Machine-learning estimates, not calculations

1. Heusler Co2MnGe(100) on α-Ga(111): ML-r²SCAN+rVV10 interfacial work of separation 3.5 J/m^2
2. cubic Sc3InN(110) on cubic Nb3Pt(110): ML-r²SCAN+rVV10 interfacial work of separation 3.33 J/m^2
3. tetragonal Mo5Si3(110) on cubic YbHg(111): ML-r²SCAN+rVV10 interfacial work of separation 2.4 J/m^2
4. cubic Cs2PtCl6(100) on rhombohedral ScAlCO(01-12): ML-r²SCAN+rVV10 interfacial work of separation 0.27 J/m^2
5. Ba(110) on ThO2(110) (fluorite structure): ML-r²SCAN+rVV10 (remark: this method failed a lab check: a work of adhesion's change between two substrates) interfacial work of separation 0.85 J/m^2
6. P6/mmm AlB2(0001) on I4/mmm Sm2O2Te(103): ML-r²SCAN+rVV10 (remark: this method failed a lab check: work of separation) interfacial work of separation 1.17 J/m^2
7. hexagonal MnBi(10-10) on hexagonal MoSe2(0001): ML-r²SCAN+rVV10 (remark: this method failed a lab check: work of separation) interfacial work of separation 0.29 J/m^2
8. tetragonal Ta2B(001) on monoclinic BiSe2(100): ML-r²SCAN+rVV10 (remark: this method failed a lab check: work of separation) interfacial work of separation 3.28 J/m^2
9. P63/mmc Re(0001) on P21/c La2SiO5(010): ML-r²SCAN+rVV10 (remark: this method failed a lab check: work of separation) interfacial work of separation 1 J/m^2
10. cubic LaRh2(111) on rhombohedral Y2C(0001): ML-r²SCAN+rVV10 interfacial work of separation 1.98 J/m^2
11. bcc Nb(111) on trigonal AgScSe2(0001): ML-r²SCAN+rVV10 (remark: this method failed a lab check: work of separation) interfacial work of separation 2.82 J/m^2
12. orthorhombic Pd3Te2(010) on tetragonal BaMoO4(112): ML-r²SCAN+rVV10 (remark: this method failed a lab check: work of separation) interfacial work of separation 0.63 J/m^2